ML estimates for materials that may not exist:

formula & functional & remark & result \\
\hline
AgNbO3/PbZrO3 on AgTaO3(001) & an ML model of a dielectric-dependent hybrid with spin–orbit coupling & this method failed a lab check & VBO (AgNbO$_{3}$ − PbZrO$_{3}$) -0.07 eV \\
PbTiO3/KNbO3 on SrZrO3(001) & an ML model of a dielectric-dependent hybrid with spin–orbit coupling & this method failed a lab check & VBO (PbTiO$_{3}$ − KNbO$_{3}$) 0.72 eV \\
Ca$_{0.5}$Pb$_{0.5}$Zr$_{0.5}$Sn$_{0.5}$O$_{3}$–KNb$_{0.75}$Ta$_{0.25}$O$_{3}$ heterointerface, strained to SrTi$_{0.25}$Ge$_{0.75}$O$_{3}$ (001) & an ML model of a dielectric-dependent hybrid with spin–orbit coupling & this method failed a lab check & VBO (Ca$_{0.5}$Pb$_{0.5}$Zr$_{0.5}$Sn$_{0.5}$O$_{3}$ − KTa$_{0.25}$Nb$_{0.75}$O$_{3}$) 1.13 eV \\
PbTi$_{0.5}$Sn$_{0.5}$O$_{3}$–LaAlO$_{3}$ heterointerface, strained to KTaO$_{3}$ (001) & an ML model of a dielectric-dependent hybrid with spin–orbit coupling & this method failed a lab check & VBO (PbSn$_{0.5}$Ti$_{0.5}$O$_{3}$ − LaAlO$_{3}$) 0.76 eV \\
La$_{0.5}$Bi$_{0.5}$Al$_{0.25}$Sc$_{0.75}$O$_{3}$–LaY$_{0.25}$Al$_{0.75}$O$_{3}$ heterointerface, strained to CaTiO$_{3}$ (001) & an ML model of a dielectric-dependent hybrid with spin–orbit coupling & this method failed a lab check & VBO (La$_{0.5}$Bi$_{0.5}$Al$_{0.25}$Sc$_{0.75}$O$_{3}$ − LaAl$_{0.75}$Y$_{0.25}$O$_{3}$) 1.00 eV \\
β-In$_{0.25}$Al$_{0.75}$GaO$_{3}$–β-Ga$_{1.5}$In$_{0.5}$O$_{3}$ heterointerface, strained to β-Al$_{0.5}$Ga$_{1.5}$O$_{3}$ (010) & an ML model of a dielectric-dependent hybrid with spin–orbit coupling & this method failed a lab check & VBO (β-Al$_{0.75}$In$_{0.25}$GaO$_{3}$ − β-In$_{0.5}$Ga$_{1.5}$O$_{3}$) -0.04 eV \\
NaTaO3/K0.5Ag0.5Ta0.75Sb0.25O3 on KTaO3(001) & an ML model of a dielectric-dependent hybrid with spin–orbit coupling & this method failed a lab check & VBO (NaTaO$_{3}$ − K$_{0.5}$Ag$_{0.5}$Ta$_{0.75}$Sb$_{0.25}$O$_{3}$) -0.08 eV \\
Bi$_{0.5}$La$_{0.5}$InO$_{3}$–PbHfO$_{3}$ heterointerface, strained to LaScO$_{3}$ (001) & an ML model of a dielectric-dependent hybrid with spin–orbit coupling & this method failed a lab check & VBO (La$_{0.5}$Bi$_{0.5}$InO$_{3}$ − PbHfO$_{3}$) -0.13 eV \\
PbGe$_{0.5}$Hf$_{0.5}$O$_{3}$–Ca$_{0.5}$Ba$_{0.5}$TiO$_{3}$ heterointerface, strained to Sr$_{0.5}$Pb$_{0.5}$SnO$_{3}$ (001) & an ML model of a dielectric-dependent hybrid with spin–orbit coupling & this method failed a lab check & VBO (PbHf$_{0.5}$Ge$_{0.5}$O$_{3}$ − Ba$_{0.5}$Ca$_{0.5}$TiO$_{3}$) 0.49 eV \\
Sr0.5Ca0.5SnO3/La0.5Y0.5Ga0.5Sc0.5O3 on SrTiO3(001) & an ML model of a dielectric-dependent hybrid with spin–orbit coupling & this method failed a lab check & VBO (Sr$_{0.5}$Ca$_{0.5}$SnO$_{3}$ − La$_{0.5}$Y$_{0.5}$Ga$_{0.5}$Sc$_{0.5}$O$_{3}$) -0.71 eV \\
K0.5Na0.5TaO3/Y0.5Bi0.5ScO3 on BiAl0.75Sc0.25O3(001) & an ML model of a dielectric-dependent hybrid with spin–orbit coupling & this method failed a lab check & VBO (K$_{0.5}$Na$_{0.5}$TaO$_{3}$ − Y$_{0.5}$Bi$_{0.5}$ScO$_{3}$) -1.38 eV \\
BaTi$_{0.75}$Sn$_{0.25}$O$_{3}$–LaY$_{0.25}$Lu$_{0.75}$O$_{3}$ heterointerface, strained to LaScO$_{3}$ (001) & an ML model of a dielectric-dependent hybrid with spin–orbit coupling & this method failed a lab check & VBO (BaSn$_{0.25}$Ti$_{0.75}$O$_{3}$ − LaLu$_{0.75}$Y$_{0.25}$O$_{3}$) -0.36 eV \\
KTaO$_{3}$–Ca$_{0.5}$Pb$_{0.5}$Sn$_{0.5}$Ti$_{0.5}$O$_{3}$ heterointerface, strained to SrTiO$_{3}$ (001) & an ML model of a dielectric-dependent hybrid with spin–orbit coupling & this method failed a lab check & VBO (KTaO$_{3}$ − Ca$_{0.5}$Pb$_{0.5}$Sn$_{0.5}$Ti$_{0.5}$O$_{3}$) -1.36 eV \\
Ca$_{0.5}$Sr$_{0.5}$TiO$_{3}$–NaSbO$_{3}$ heterointerface, strained to BaTiO$_{3}$ (001) & an ML model of a dielectric-dependent hybrid with spin–orbit coupling & this method failed a lab check & VBO (Sr$_{0.5}$Ca$_{0.5}$TiO$_{3}$ − NaSbO$_{3}$) 0.82 eV \\
PbTi$_{0.25}$Hf$_{0.75}$O$_{3}$–LaLu$_{0.5}$Al$_{0.5}$O$_{3}$ heterointerface, strained to PbZr$_{0.5}$Hf$_{0.5}$O$_{3}$ (001) & an ML model of a dielectric-dependent hybrid with spin–orbit coupling & this method failed a lab check & VBO (PbHf$_{0.75}$Ti$_{0.25}$O$_{3}$ − LaAl$_{0.5}$Lu$_{0.5}$O$_{3}$) 0.59 eV \\
PbTi$_{0.75}$Zr$_{0.25}$O$_{3}$–LaLu$_{0.25}$Al$_{0.75}$O$_{3}$ heterointerface, strained to SrTiO$_{3}$ (001) & an ML model of a dielectric-dependent hybrid with spin–orbit coupling & this method failed a lab check & VBO (PbZr$_{0.25}$Ti$_{0.75}$O$_{3}$ − LaAl$_{0.75}$Lu$_{0.25}$O$_{3}$) 0.87 eV \\
YSc$_{0.5}$Al$_{0.5}$O$_{3}$–PbGeO$_{3}$ heterointerface, strained to KSbO$_{3}$ (001) & an ML model of a dielectric-dependent hybrid with spin–orbit coupling & this method failed a lab check & VBO (YAl$_{0.5}$Sc$_{0.5}$O$_{3}$ − PbGeO$_{3}$) -0.89 eV \\
β-Al$_{1.25}$In$_{0.25}$Ga$_{0.5}$O$_{3}$–β-Ga$_{1.75}$Al$_{0.25}$O$_{3}$ heterointerface, strained to β-Ga$_{2}$O$_{3}$ (001) & an ML model of a dielectric-dependent hybrid with spin–orbit coupling & this method failed a lab check & VBO (β-Al$_{1.25}$In$_{0.25}$Ga$_{0.5}$O$_{3}$ − β-Al$_{0.25}$Ga$_{1.75}$O$_{3}$) -0.22 eV \\
β-Ga$_{2}$O$_{3}$–β-In$_{0.5}$Al$_{0.5}$GaO$_{3}$ heterointerface, strained to β-In$_{0.25}$Ga$_{1.75}$O$_{3}$ (010) & an ML model of a dielectric-dependent hybrid with spin–orbit coupling & this method failed a lab check & VBO (β-Ga$_{2}$O$_{3}$ − β-Al$_{0.5}$In$_{0.5}$GaO$_{3}$) -0.16 eV \\
β-Ga$_{0.75}$Al$_{1.25}$O$_{3}$–β-In$_{2}$O$_{3}$ heterointerface, strained to β-Ga$_{2}$O$_{3}$ (010) & an ML model of a dielectric-dependent hybrid with spin–orbit coupling & this method failed a lab check & VBO (β-Al$_{1.25}$Ga$_{0.75}$O$_{3}$ − β-In$_{2}$O$_{3}$) -0.23 eV \\
β-Ga$_{1.75}$In$_{0.25}$O$_{3}$–β-Al$_{0.25}$In$_{0.25}$Ga$_{1.5}$O$_{3}$ heterointerface, strained to β-AlIn$_{0.25}$Ga$_{0.75}$O$_{3}$ (001) & an ML model of a dielectric-dependent hybrid with spin–orbit coupling & this method failed a lab check & VBO (β-In$_{0.25}$Ga$_{1.75}$O$_{3}$ − β-Al$_{0.25}$In$_{0.25}$Ga$_{1.5}$O$_{3}$) -0.01 eV \\
β-Ga$_{1.5}$Al$_{0.5}$O$_{3}$–β-Al$_{1.25}$In$_{0.5}$Ga$_{0.25}$O$_{3}$ heterointerface, strained to β-Al$_{1.5}$In$_{0.5}$O$_{3}$ (−201) & an ML model of a dielectric-dependent hybrid with spin–orbit coupling & this method failed a lab check & VBO (β-Al$_{0.5}$Ga$_{1.5}$O$_{3}$ − β-Al$_{1.25}$In$_{0.5}$Ga$_{0.25}$O$_{3}$) -0.10 eV \\
Ca$_{0.5}$Sr$_{0.5}$SnO$_{3}$–PbZrO$_{3}$ heterointerface, strained to K$_{0.5}$Ag$_{0.5}$NbO$_{3}$ (001) & an ML model of a dielectric-dependent hybrid with spin–orbit coupling & this method failed a lab check & VBO (Sr$_{0.5}$Ca$_{0.5}$SnO$_{3}$ − PbZrO$_{3}$) -1.57 eV \\
β-AlGaO$_{3}$–β-AlGa$_{0.75}$In$_{0.25}$O$_{3}$ heterointerface, strained to β-Al$_{1.25}$In$_{0.5}$Ga$_{0.25}$O$_{3}$ (001) & an ML model of a dielectric-dependent hybrid with spin–orbit coupling & this method failed a lab check & VBO (β-AlGaO$_{3}$ − β-AlIn$_{0.25}$Ga$_{0.75}$O$_{3}$) 0.05 eV \\